EuHV4O12 (space group P-1) / ML-r2SCAN meta-GGA / Poisson's ratio: 0.275
V3Au2 (space group C2/c) / ML-r2SCAN meta-GGA / Poisson's ratio: 0.342
Pr2Zn6P3 (space group P-62m) / ML-r2SCAN meta-GGA / Poisson's ratio: 0.256
Y6PbGa2 (space group Immm) / ML-r2SCAN meta-GGA / Poisson's ratio: 0.238
MgSb4Te6S (space group P-3m1) / ML-r2SCAN+rVV10 / Poisson's ratio: 0.238
Ce4In2Si8Ni3Pt8 (space group P-4m2) / ML-r2SCAN meta-GGA / Poisson's ratio: 0.348
LaAg2BiS4 (space group P2/m) / ML-r2SCAN meta-GGA / Poisson's ratio: 0.389
Pr4Ta4SbIrSe3 (space group P2/m) / ML-r2SCAN+rVV10 / Poisson's ratio: 0.290
Th2Al3Si4 (space group Cmce) / ML-r2SCAN meta-GGA / Poisson's ratio: 0.276
La7Hf24MgCu2Ru14 (space group Pmc21) / ML-r2SCAN meta-GGA / Poisson's ratio: 0.316
HfSnO4 (space group Cmmm) / ML-r2SCAN meta-GGA / Poisson's ratio: 0.292
Sr3La2Si5Mo5N5 (space group P4mm) / ML-r2SCAN meta-GGA / Poisson's ratio: 0.253